Provenance: each value below was estimated by a machine-learned model emulating the named method, and none was calculated or measured. Some random noise has been added.

Checked the ML-estimated r²SCAN+rVV10 relaxed separation work for a layer of Pt(111) on a substrate of SiO2(001) (α-cristobalite type) with B at a coverage of 2/3 ML sandwiched between them (remark: this method failed a lab check: a work of adhesion's change between two substrates) and got about 2.83 J/m2.
For the relaxed work of adhesion of the In(101)/CrB-structured NbB(010) junction incorporating 1.3e15 atoms/cm² of O (remark: this method has passed no lab check, and failed one on pairs that react), ML-estimated r²SCAN+rVV10 yields 1.56 J/m2.
For a system consisting of an interface holding H at a coverage of 0.57 ML between Ag(111) and C40-structured VSi2(11-21) (remark: not checked against measurements), the ML-estimated r2SCAN work of separation after relaxation is 1.3 J/m2.
For the relaxed interfacial work of separation of an interface holding 1.2e15 atoms/cm² of Al between Mo(110) and rock salt-structured KCl(001) (remark: not checked against measurements), ML-estimated r2SCAN yields about 0.41 J/m2.
The separation energy per unit area (after relaxation, impurity kept on the side that minimizes the energy) obtained with ML-estimated r2SCAN for a film of Pb(111) on ruthenium diboride-structured RuB2(110) with an amount of H equivalent to 1.50 ML at the interface (remark: not checked against measurements) is about 0.15 J/m2.
The predicted relaxed separation work (lower of the values for leaving the impurity on the film or on the substrate) for Tl(0001) bonded to SiO2(001) (α-cristobalite type) with H at 1.17 monolayer coverage in between (remark: not checked against measurements), using ML-estimated r2SCAN, is 0.5 J/m2.
For a film of Rh(111) on FeSi-structured CoSi(001) with 13.6 atoms/nm² of N at the interface (remark: this method has passed no lab check, and failed one on pairs that react), the ML-estimated r²SCAN+rVV10 relaxed separation work is 1.2 J/m2.
Entry for the Ni(001)/fluorite-structured SrF2(111) interface after the addition of Cl at an areal density of 12.5 nm^-2 (remark: this method failed a lab check: a work of adhesion's change between two substrates): ML-estimated r²SCAN+rVV10 work of separation (relaxed separated slabs minus the joined interface, per unit area, with the impurity on its preferred side) = about 0.43 J/m2.
In ML-estimated r²SCAN+rVV10, the work of separation (relaxed separated slabs minus the joined interface, per unit area, with the impurity on its preferred side) associated with the Ag(111)/rhombohedral MoB2-structured MoB2(01-12) boundary decorated with 5.8e14 F atoms per square centimetre (remark: this method has passed no lab check, and failed one on pairs that react) is 0.9 J/m2.
[ML-estimated r²SCAN+rVV10] The relaxed work of separation for rock salt-structured NaCl(001) coated with Ta(110), with 1.0e15 atoms/cm² of S at the boundary (remark: this method failed a lab check: a work of adhesion's change between two substrates) is 0.27 J/m2.
Based on ML-estimated r2SCAN, the relaxed separation work (lower of the values for leaving the impurity on the film or on the substrate) for an overlayer of Rh(111) on monazite-structured LaPO4(010) with an amount of B equivalent to 1/2 ML at the buried interface (remark: not checked against measurements) is estimated at 0.3 J/m2.
With exchange and correlation described by ML-estimated r²SCAN+rVV10, the relaxed work of separation (impurity left on the energetically preferred surface) for Hf(0001) on Hf-ended aluminium diboride-structured HfB2(0001) with 6.7 Si atoms per square nanometre between them (remark: this method has passed no lab check, and failed one on pairs that react) is 4.0 J/m2.
ML-estimated r2SCAN puts the relaxed separation energy per unit area for Al(111) deposited over a sheet density of 4.4e14 O atoms per cm² on C49-structured HfSi2(111) (remark: not checked against measurements) at 1.4 J/m2.
System: CuZn(110)/rock salt-structured MgO(110) with 1.3e15 S atoms per square centimetre between film and substrate (remark: this method failed a lab check: a work of adhesion's change between two substrates); functional: ML-estimated r²SCAN+rVV10; relaxed separation work: 1.1 J/m2.
ML-estimated r2SCAN predicts the relaxed work of separation (cost per unit area of detaching the film, with the impurity on the more favourable face) for the Ti(0001)/β-YF3-structured YF3(001) stack with O impurities at 8.0e14 cm⁻² between the layers (remark: not checked against measurements) to be 1.24 J/m2.
If ML-estimated r2SCAN is used for the Fe(110)/CuAl2-structured Ni2B(101) interface after the addition of B impurities at 1.0e15 cm⁻² (remark: not checked against measurements), the resulting work of separation (relaxed, with the impurity staying on whichever surface gives the lower energy) is 3.85 J/m2.
ML-estimated r²SCAN+rVV10 work of separation (relaxed separated slabs minus the joined interface, per unit area, with the impurity on its preferred side) for the Ca(111)-on-Al-ended 211 MAX-structured Ti2AlC(0001) interface carrying a sheet density of 7.2e14 B atoms per cm² (remark: this method has passed no lab check, and failed one on pairs that react): 1.7 J/m2.
The ML-estimated r²SCAN+rVV10 result for the relaxed separation work of Re(0001) in contact with ζ-Fe2N-structured Mo2C(111) across an interface containing 8.2e14 Mg atoms per square centimetre (remark: this method has passed no lab check, and failed one on pairs that react) is about 3.2 J/m2.
